{"compound": "Cu3Y3Ir", "space_group": "Cmmm", "method": "ML-r²SCAN", "absorptive part of the interband relative permittivity at 3 eV": 10.5}
{"compound": "Zn2B18Ru6O", "space_group": "Cmc21", "method": "ML-r²SCAN", "absorptive part of the interband relative permittivity at 3 eV": 15.2}
{"compound": "orthorhombic SrTiIn₃CoNi₂", "space_group": "Pmn2₁, #31", "method": "ML-r²SCAN", "absorptive part of the interband relative permittivity at 3 eV": 14.9}
{"compound": "rhombohedral CdScS₂", "space_group": "R3̄m, #166", "method": "ML-r²SCAN", "absorptive part of the interband relative permittivity at 3 eV": 3.13}
{"compound": "rhombohedral SrRhZnGa", "space_group": "R3m, #160", "method": "ML-r²SCAN", "absorptive part of the interband relative permittivity at 3 eV": 6.19}
{"compound": "ZrAl8", "space_group": "I4/mmm", "method": "ML-r²SCAN", "absorptive part of the interband relative permittivity at 3 eV": 18.5}
{"compound": "CoRuP4", "space_group": "P2/m", "method": "ML-r²SCAN", "absorptive part of the interband relative permittivity at 3 eV": 17.3}
{"compound": "monoclinic Mo₂Sc₈Si", "space_group": "C2/m, #12", "method": "ML-r²SCAN", "absorptive part of the interband relative permittivity at 3 eV": 15.6}